Predictions of a model fitted to DFT for materials that may not exist (not first-principles results).

Calculations on monoclinic Be2ScNiO6 (C2/m) with ML-r2SCAN meta-GGA yield an elastic constant (C33) of 305 GPa.
With ML-r2SCAN meta-GGA, we obtain for monoclinic Zr2Ni6Cu (C2/m) a permittivity at 633 nm (ε1) of -6.
With ML-r2SCAN meta-GGA, we obtain for YBiO2Te (Cmc21) a largest shear thickness coupling k2 of 11 %.
Calculations on orthorhombic Mg2CuAu8 (Amm2) with ML-r2SCAN meta-GGA yield a colour CIELAB (L*) of 88.